# Learned estimates of DFT results

Task: estimate the ML-r2SCAN+rVV10 result for a film of CdZnTe$_2$ (100) [zincblende (110)] on GaPO$_4$ (0001).
Answer: shortest distance across 1.99 Å

Task: estimate the ML-r2SCAN+rVV10 result for a film of MgAl$_2$Se$_4$ (0001) on Ge (110), fit 2.
Answer: shortest distance across 3.64 Å

Q: What does ML-r2SCAN+rVV10 give for Pm-3m ErMg(110) on Pnma CaZrO3(100)?
A: The shortest distance across is 2.12 Å.

Q: What does ML-r2SCAN+rVV10 give for P4/nmm SrTiN2(001) on P-6m2 NbN(10-10)?
A: The shortest distance across is 2.82 Å.

Task: estimate the ML-r2SCAN+rVV10 result for a film of Na$_2$HgO$_2$ (110) on Cu (100).
Answer: shortest distance across 1.98 Å

Task: estimate the ML-r2SCAN+rVV10 result for a film of Ti$_8$C$_5$ (0001) on ScS (100).
Answer: shortest distance across 2.42 Å

Task: estimate the ML-r2SCAN+rVV10 result for a film of NdPt$_2$ (110) on SiC (100) [F$\bar{4}$3m].
Answer: shortest distance across 2.09 Å

Q: What does ML-r2SCAN+rVV10 give for a film of Hf$_3$Te$_2$ (001) on hexagonal BN (0001)?
A: The shortest distance across is 3.63 Å.

Q: What does ML-r2SCAN+rVV10 give for C2/m SrBi2O4(100) on C2/c MgGeO3(11-1)?
A: The shortest distance across is 2.08 Å.

Task: estimate the ML-r2SCAN+rVV10 result for a film of Sr$_4$P$_2$O (001) on Zn$_2$SnO$_4$ (010) [spinel (110)].
Answer: shortest distance across 2.29 Å

Task: estimate the ML-r2SCAN+rVV10 result for a film of tetragonal BaTiO$_3$ (100) on In$_2$O$_3$ (110).
Answer: shortest distance across 1.92 Å

Q: What does ML-r2SCAN+rVV10 give for a film of SrZn$_2$As$_2$ (10$\bar{1}$1) on In$_4$Se$_3$ (010)?
A: The shortest distance across is 2.62 Å.

Q: What does ML-r2SCAN+rVV10 give for a film of Hf (10$\bar{1}$1) on Pb$_3$O$_4$ (100)?
A: The shortest distance across is 1.97 Å.

Task: estimate the ML-r2SCAN+rVV10 result for a film of Cu$_2$GeTe$_3$ (010) on ZnSnO$_3$ (11$\bar{2}$0).
Answer: shortest distance across 1.91 Å

Task: estimate the ML-r2SCAN+rVV10 result for a film of SrHg (110) on SnSe$_2$ (0001).
Answer: shortest distance across 2.88 Å

Task: estimate the ML-r2SCAN+rVV10 result for a film of Cr (110) on α-W (110).
Answer: shortest distance across 2.59 Å